## trigonal MgZnSe₂ (P3̄)
ML-r2SCAN+rVV10, without spin-orbit coupling, averaged at 300 K, over all directions results
average effective mass of holes: 1.17 m_e

## Rb4MgBr6 (R-3c)
ML-r2SCAN+rVV10 results
effective mass of a hole (m*h): 9.3 m_e

## monoclinic BiSiF₇ (P2₁/c)
ML-r2SCAN results
effective mass of a hole (m*h): 2.24 m_e

## tetragonal Sr₄SnP₄ (P4₂/nmc)
ML-r2SCAN results
effective mass of a hole (m*h): 1.09 m_e

## monoclinic BaAs₂S₄ (Cc)
ML-r2SCAN+rVV10 results
effective mass of a hole (m*h): 2.16 m_e

## monoclinic PH₂₃C₁₃N₂O₁₁ (Pm)
ML-r2SCAN+rVV10 results
effective mass of a hole (m*h): 7.8 m_e

## monoclinic CuBi₃O₆ (P2/m)
ML-r2SCAN results
effective mass of a hole (m*h): 2.37 m_e

## tetragonal K₂BaHfH₈ (I4̄)
ML-r2SCAN results
effective mass of a hole (m*h): 4.3 m_e